Values estimated by a neural network for known or invented materials

[ML-r2SCAN+rVV10 with HSE06 band edges] Os(0001) on CaO(110) (rock salt structure): Ec − EF at the interface = 2.27 eV